Surrogate-model predictions

{"formula": "body-centered cubic W(100)/hexagonal Nb2GaC(0001)", "xc": "surrogate r2SCAN+rVV10", "interfacial work of separation [J/m²]": 5.32}
{"formula": "rhombohedral Bi(0001)/3C-Ag(100)", "xc": "surrogate r2SCAN+rVV10", "interfacial work of separation [J/m²]": 1.02}
{"formula": "body-centered cubic Ra(110)/CsCl-type HoRh(100)", "xc": "surrogate r2SCAN+rVV10", "interfacial work of separation [J/m²]": 2.08}
{"formula": "C2/c SnNb2O6(100) on R-3 CaPtF6(01-12)", "xc": "surrogate r2SCAN+rVV10", "interfacial work of separation [J/m²]": 0.25}
{"formula": "orthorhombic NiSi(111)/cubic MgPd(100)", "xc": "surrogate r2SCAN+rVV10", "interfacial work of separation [J/m²]": 3.34}
{"formula": "CaCu5-type ThIr5(10-10)/hexagonal Pt2Si3(0001)", "xc": "surrogate r2SCAN+rVV10", "interfacial work of separation [J/m²]": 4.07}
{"formula": "Fm-3m Li2Se(111) on Fm-3m MnS(100)", "xc": "surrogate r2SCAN+rVV10", "interfacial work of separation [J/m²]": 0.56}
{"formula": "monoclinic Nb2O5(100)/rhombohedral Fe2O3(01-12)", "xc": "surrogate r2SCAN+rVV10", "interfacial work of separation [J/m²]": 2.39}
{"formula": "NaCl-type InTe(100)/β-BiF3(010)", "xc": "surrogate r2SCAN+rVV10", "remark": "this method failed a lab check: work of separation", "interfacial work of separation [J/m²]": 0.41}
{"formula": "orthorhombic Mo2C(101)/hexagonal Mo2GaC(0001)", "xc": "surrogate r2SCAN+rVV10", "interfacial work of separation [J/m²]": 4.92}
{"formula": "Cmmm Ta5B6(010) on Pm-3m PrHg(110)", "xc": "surrogate r2SCAN+rVV10", "interfacial work of separation [J/m²]": 2.96}
{"formula": "tetragonal BaTiO3(100)/orthorhombic perovskite YScO3(001)", "xc": "surrogate r2SCAN+rVV10", "interfacial work of separation [J/m²]": 1.61}